Calculated results with some random noise added

{"formula": "wurtzite BeO", "case": "H-vacancy pair (H_i–V_O)", "xc": "approximate DFT-HSE06", "binding energy (positive if they attract) (between neutral defects) [eV]": 2.28}
{"formula": "LiTaO3", "sg": "R3c", "case": "As migration by the interstitial mechanism, rhombohedral, charge +3", "xc": "approximate DFT-r2SCAN", "migration barrier (in all three dimensions) [eV]": 2.99}
{"formula": "4H-SiC", "case": "Be-B pair (BeSi–BC)", "xc": "approximate DFT-HSE06", "remark": "B_C–Be_Si(+3) can rearrange into a lower defect; B_C–Be_Si can rearrange into a lower defect", "binding energy (positive if they attract) (B_C(+1) + Be_Si(0) + 2 h⁺ → B_C–Be_Si(+3)) [eV]": 2.98}
{"formula": "rhombohedral AlLaO3", "case": "Ca-Ca pair (CaLa–CaLa)", "xc": "approximate DFT-HSE06", "binding energy (positive if they attract) (between neutral defects) [eV]": -0.06}
{"formula": "Si", "case": "B-B pair (BSi–BSi)", "xc": "approximate DFT-HSE06", "binding energy (positive if they attract) (between neutral defects) [eV]": -0.28}
{"formula": "molybdenite (MoS2)", "sg": "P63/mmc", "case": "Ta-N pair (TaMo–NS)", "xc": "approximate DFT-HSE06", "transition level above valence band (0/-1) [eV]": 0.35}
{"formula": "monoclinic Ga2O3", "case": "H-C pair (H_i–C_O)", "xc": "approximate DFT-HSE06", "binding energy (positive if they attract) (C_O(-2) + H_i(+1) → C_O–H_i(-1)) [eV]": 2.69}
{"formula": "Rh", "case": "diffusion of the Ge_Rh-V_Rh complex", "xc": "approximate DFT-r2SCAN", "migration barrier (in all three dimensions) [eV]": 1.82}
{"formula": "m-HfO2", "case": "Sn-La pair (SnHf–LaHf)", "xc": "approximate DFT-HSE06", "binding energy (positive if they attract) (between neutral defects) [eV]": 0.51}
{"formula": "bulk 2H-WSe2", "sg": "P63/mmc", "case": "interstitial H diffusion, charge state +1", "xc": "approximate DFT-HSE06", "migration barrier (within the (0 0 1) plane) [eV]": 1.08}
{"formula": "cubic Y2O3", "sg": "Ia-3", "case": "F on O's site next to Hf on Y's site", "xc": "approximate DFT-HSE06", "binding energy (positive if they attract) (F_O(-1) + Hf_Y(+1) → F_O–Hf_Y(0)) [eV]": 0.17}
{"formula": "wurtzite GaN", "sg": "P63mc", "case": "Ca on Ga's site next to Mn on Ga's site", "xc": "approximate DFT-HSE06", "binding energy (positive if they attract) (between neutral defects) [eV]": 1.57}
{"formula": "rutile TiO2", "case": "vacancy-F pair (VTi–FO)", "xc": "approximate DFT-HSE06", "remark": "sensitive to the host's soft mode; the host may rearrange around F_O–v_Ti(0); F_O–v_Ti can rearrange into a lower defect; the host may rearrange around v_Ti(0)", "binding energy (positive if they attract) (between neutral defects) [eV]": 2.34}
{"formula": "SnO", "sg": "P4/nmm", "case": "Si migration by the interstitial mechanism, tetragonal, charge 0", "xc": "approximate DFT-r2SCAN", "remark": "In r2SCAN a form with the displaced host atom further from the guest, or the host further rearranged, lies up to 0.2 eV below the lowest compact form; In r2SCAN, at the lowest form, the triplet lies only +0.07 eV from the closed shell before it relaxes, and no path was calculated in it", "migration barrier (within the (0 0 1) plane) [eV]": 1.88}
{"formula": "zinc oxide ZnO", "case": "Li-Cl pair (LiZn–ClO)", "xc": "approximate DFT-HSE06", "remark": "a level of Li_Zn(0) may be missing; Li_Zn probably holds its hole too weakly here", "binding energy (positive if they attract) (between neutral defects) [eV]": 2.82}
{"formula": "hexagonal La2O3", "sg": "P-3m1", "case": "N-F pair (NO–FO)", "xc": "approximate DFT-HSE06", "remark": "F_O–N_O(+3) has rearranged away from the named sites; the host may rearrange around F_O–N_O(+3); the host may rearrange around N_O(+2)", "binding energy (positive if they attract) (F_O(+1) + N_O(+2) → F_O–N_O(+3)) [eV]": 0.2}